# Neural-network predictions for known or invented materials

At the ML-r²SCAN level, GaSbO4 (C2221) shows a hole mass of 3.4 m0. At the ML-r²SCAN level, amorphous hafnium aluminum yttrium oxynitride (Al/(Hf+Al+Y) = 0.28, Y/(Hf+Al+Y) = 0.14, N/(N+O) = 0.46) (remark: a learned potential made the glass) shows a static relative permittivity of 19.7. According to ML-r²SCAN, a pair of Mo_Co and Co_Mo antisite defects in monoclinic Co12 Mo4 Ta2 Y1 (Pm) (charge: 0) has a close anti-site pair energy of 0.52 eV. At the ML model of the study of a defect (r²SCAN+rVV10, against HSE06's band edges, with one trapped carrier's self-interaction removed) level, an As-on-S substitution in monoclinic gallium(III) sulfide (Ga₂S₃) (P2₁) (remark: further charges may be stable) shows a ΔH_f of the defect at E_F = E_VBM + E_g/2 in its most favorable growth limit of 0.74 eV. According to ML-r²SCAN+rVV10, the monolayer WSi₂N₄/Ag (110) interface has an unrelaxed work of adhesion of 0.43 J/m^2. According to ML-r²SCAN, hexagonal Ge2 Hg4 S11 Sc2 (P6₃mc) has a r2SCAN-calculated ε_inf of 7.04. According to ML-r²SCAN+rVV10, amorphous P53Bi47 oxide (remark: a learned potential made the glass) has a gravimetric density of 5.81 g/cm^3. At the ML-RPBE level, the (001) surface of MnSi48 (Pmm2) shows a N adsorption energy (RPBE) of -0.36 eV.